{"formula": "LiIrPbH₆", "sg": "F4̄3m", "xc": "ML-r2SCAN+rVV10", "bulk modulus [GPa]": 45.4}
{"formula": "BaCu2SnS4", "sg": "P63mc", "xc": "ML-DFT-r2SCAN", "bulk modulus [GPa]": 56}
{"formula": "CeZr₂O₆", "sg": "C2/m", "xc": "ML-r2SCAN+U", "bulk modulus [GPa]": 163}
{"formula": "C9H12O5", "sg": "P-1", "xc": "ML-r2SCAN+rVV10", "bulk modulus [GPa]": 14.6}
{"formula": "Al2O2Se", "sg": "Cc", "xc": "ML-DFT-r2SCAN", "bulk modulus [GPa]": 82}
{"formula": "Ag₂InAlSe₄", "sg": "I4̄", "xc": "ML-r2SCAN+rVV10", "bulk modulus [GPa]": 57}
{"formula": "CdIn₄Sb₄Te₆Se₇", "sg": "P1̄", "xc": "ML-DFT-r2SCAN", "bulk modulus [GPa]": 19.4}
{"formula": "Ba₈TaNb₁₅O₄₈", "sg": "Cm", "xc": "ML-DFT-r2SCAN", "bulk modulus [GPa]": 114}